Machine-learning estimates for possibly hypothetical materials (not first-principles results):

With ML-r2SCAN+rVV10, we obtain for amorphous Pt67Hf33 oxynitride with 50% N (remark: a learned potential made the glass) a mean bond length of 2.179 Å.
With ML-r²SCAN, we obtain for monoclinic Y2Mg3Cu2 (C2/m) a Debye temperature of 294 K.
With ML-r2SCAN+rVV10 and r2SCAN, we obtain for orthorhombic PAs2Te4 (I212121) a highest polar longitudinal frequency of 319 cm-1.
Calculations on tetragonal Mg19CoO20 (P4/mmm) with ML-r2SCAN+U yield an electron density of states mass of 21.0 m_e.
Calculations on monoclinic Zr2Ge3 (C2/c) with ML-r²SCAN yield a net moment of 0.000 μB/atom.
With ML-r²SCAN, we obtain for tetragonal KNa2BN2 (I4/mmm) a vibrational free energy (200 K) of 52.0 meV/atom.
Calculations on CsCl-type PrMg(111)/monoclinic arsenic telluride (100) with ML-r2SCAN+rVV10 yield a shortest distance across of 2.66 Å.
Calculations on triclinic MgV4O8 (P-1) with ML-r2SCAN+U yield an estimated least direct gap of 0.64 eV.